tetragonal NbP(001) on tetragonal BaTiO₃(100) / ML-r2SCAN+rVV10 with HSE06 band edges (remark: this method failed a lab check) / φ_Bn: 0.20 eV
monoclinic Rb₄OI₂(100) (space group Cm, #8) / ML-DFT (PBEsol) / specific surface energy: 0.09 J/m²